Estimates from a network trained on simulations.

[ML-r2SCAN] K2Ga2Sb2O7 (space group P-3): Poisson's ratio = 0.289
[ML-r2SCAN] TaNbNi6 (space group P-6m2): Poisson's ratio = 0.321
[ML-r2SCAN] Ru3CuTe (space group Pm-3m): Poisson's ratio = 0.322
[ML-r2SCAN] hexagonal Er6Ga3Co2Y (space group No. 191): Poisson's ratio = 0.261
[ML-r2SCAN] rhombohedral Pt3RhBa8 (space group No. 166): Poisson's ratio = 0.299
[ML-r²SCAN+rVV10] triclinic In2PdSe4 (space group No. 2): Poisson's ratio = 0.309
[ML-r2SCAN] Hf4MgPtCu2 (space group R-3m): Poisson's ratio = 0.349
[ML-r2SCAN] Au2SnOF6 (space group Cc): Poisson's ratio = 0.328
[ML-r2SCAN] tetragonal AlSrBa2 (space group No. 123): Poisson's ratio = 0.224
[ML-r2SCAN] ZrCr3Ge2 (space group Fmm2): Poisson's ratio = 0.193
[ML-r²SCAN+U] monoclinic Ti5Ba5O14 (space group No. 5): Poisson's ratio = 0.267
[ML-r²SCAN+rVV10] triclinic C8H8Mg3Na2O16 (space group No. 2): Poisson's ratio = 0.278
[ML-r2SCAN] tetragonal Os8Fe2La (space group No. 131): Poisson's ratio = 0.323
[ML-r2SCAN] monoclinic Be2MgTe3 (space group No. 9): Poisson's ratio = 0.270
[ML-r2SCAN] monoclinic Ca6AsS5 (space group No. 12): Poisson's ratio = 0.240
[ML-r2SCAN] orthorhombic CoAuGeS4 (space group No. 74): Poisson's ratio = 0.306
[ML-r2SCAN] monoclinic Zn2Sc13La2N21 (space group No. 5): Poisson's ratio = 0.270
[ML-r2SCAN] KFe2SiAs (space group I4mm): Poisson's ratio = 0.223
[ML-r²SCAN+rVV10] cubic AgBa2Sb (space group No. 225): Poisson's ratio = 0.243
[ML-r²SCAN+U] tetragonal copper(I) phosphate (space group No. 121): Poisson's ratio = 0.394
[ML-r2SCAN] ZrMn2Ga5 (space group I4/mmm): Poisson's ratio = 0.205
[ML-r2SCAN] TaEu2Si6 (space group C222): Poisson's ratio = 0.196
[ML-r2SCAN] CaBe8Si3Tc2PPd2 (space group I4mm): Poisson's ratio = 0.238
[ML-r2SCAN] triclinic Pd7BiAl2HfPr2 (space group No. 2): Poisson's ratio = 0.353